formula, space group, theory, formation energy [eV/atom]
Y₃Bi₂Te, "I4̄, #82", ML-r2SCAN meta-GGA, -1.2